Machine-learning estimates, not calculations

[ML-estimated HSE06 hybrid DFT] monoclinic ZrO2, zinc–lanthanum defect pair (Zn_Zr–La_Zr): E_b ((La_Zr–Zn_Zr) (q = +1) formed from La_Zr (q = 0) + Zn_Zr (q = +1), positive if bound) = 1.23 eV